Machine-learning estimates, not calculations

Compound  Method  Remark  Result
Co (0001) on top of C49-type ZrSi₂ (001)  surrogate r2SCAN+rVV10  this method has passed no lab check, and failed one on pairs that react  ideal work of separation (W_sep) 3.65 J m⁻²
TiRu (111) [Pm3̄m]/TiB₂ (0001) [P6/mmm]  surrogate r2SCAN+rVV10  -  separation work 5.23 J m⁻²
R-3m Y2C(10-14) on R-3c GaF3(10-14)  surrogate r2SCAN+rVV10  this method failed a lab check: work of separation  separation work 3.36 J m⁻²
Pm-3m LaZn(111) on P63/mmc Na3Sb(10-10)  surrogate r2SCAN+rVV10  this method failed a lab check: work of separation  separation work 0.9 J m⁻²
Cu₃Ge (100) [Pmmn]/LuMg (110) [Pm3̄m]  surrogate r2SCAN+rVV10  -  separation work 2.81 J m⁻²
Fm-3m Pt(111) on Pmn21 TaIrTe4(001)  surrogate r2SCAN+rVV10  -  separation work 1.65 J m⁻²
Pnma SrY2O4(100) on F-43m InP(110)  surrogate r2SCAN+rVV10  -  separation work 0.54 J m⁻²
Gd₂BiO₂ (001) [I4/mmm]/Ta₂GaC (0001) [P6₃/mmc]  surrogate r2SCAN+rVV10  -  separation work 3.29 J m⁻²
FeNi (100) [P4/mmm]/CaO (100) [Fm3̄m]  surrogate r2SCAN+rVV10  this method failed a lab check: work of separation  separation work 1.18 J m⁻²
Bi (0001) [R3̄m]/KMnF₃ (111) [Pm3̄m]  surrogate r2SCAN+rVV10  this method failed a lab check: work of separation  separation work 0.39 J m⁻²
Fm-3m DyH2(111) on P63/mmc Ti2AlC(0001)  surrogate r2SCAN+rVV10  -  separation work 2.59 J m⁻²
Rh (111) [Fm3̄m]/Pd₂B (010) [Pnnm]  surrogate r2SCAN+rVV10  -  separation work 3.7 J m⁻²
Bi₄Se₃ (0001) [R3̄m]/Y₅Si₃ (0001) [P6₃/mcm]  surrogate r2SCAN+rVV10  -  separation work 2.63 J m⁻²
Bi₂Ru₂O₇ (100) [Fd3̄m]/YNi₂ (100) [Fd3̄m]  surrogate r2SCAN+rVV10  -  separation work 5.18 J m⁻²
YGa₂ (101̄1) [P6/mmm]/CaTiO₃ (010) [Pnma]  surrogate r2SCAN+rVV10  this method failed a lab check: work of separation  separation work 1.44 J m⁻²
Pd (111) [Fm3̄m]/Zr₅Te₄ (110) [I4/m]  surrogate r2SCAN+rVV10  -  separation work 2.53 J m⁻²
BiO₂ (111) [C2/c]/RbDyO₂ (101̄4) [R3̄m]  surrogate r2SCAN+rVV10  -  separation work 1.58 J m⁻²
F-43m CdSe(100) on F-43m SiC(100)  surrogate r2SCAN+rVV10  -  separation work 2.93 J m⁻²
Nb₃Si₂ (100) [P4/mbm]/Ag₃PS₄ (100) [Pmn2₁]  surrogate r2SCAN+rVV10  this method failed a lab check: work of separation  separation work 2.59 J m⁻²
LaMg₂ (110) [Fd3̄m]/Fe₄N (110) [Pm3̄m]  surrogate r2SCAN+rVV10  -  separation work 2.5 J m⁻²
V₂GaC (0001) [P6₃/mmc]/Zr₃Al₃C₅ (0001) [P6₃/mmc]  surrogate r2SCAN+rVV10  -  separation work 3.49 J m⁻²
HfW₂ (111) [Fd3̄m]/SrTiO₃ (100) [Pm3̄m]  surrogate r2SCAN+rVV10  this method failed a lab check: work of separation  separation work 2.78 J m⁻²
Cmcm CaAg(010) on Pnma Ir2Si(100)  surrogate r2SCAN+rVV10  -  separation work 2.89 J m⁻²
Pm-3m TaIr3(111) on C2/m Sr2Ru3O10(100)  surrogate r2SCAN+rVV10  -  separation work 2.1 J m⁻²